Surrogate-model predictions

Compound	Theory	Work of separation [J/m2]
hexagonal Pm(0001) deposited on Td-TaIrTe4(001)	ML-r²SCAN+rVV10	2
cubic TiIr3(100) deposited on cubic ZrMo2(100)	ML-r²SCAN+rVV10	6
orthorhombic IrSi(101) deposited on orthorhombic Cu2SnTe3(010)	ML-r²SCAN+rVV10	1.2
pyrite-type RuTe2(110) deposited on cubic GaSb(110)	ML-r²SCAN+rVV10	1.1